Formula & Symmetry & Theory & Result \\
\hline
KLi2TlI4 & R-3m & ML-HSE06 & predicted band gap 3.86 eV \\
Mg5OS4 & I4/mmm & ML-r²SCAN+rVV10 & mean lattice thermal conductivity with one isotope of each element at 300 K by the Boltzmann equation in r2SCAN 8.2 W/(m K) \\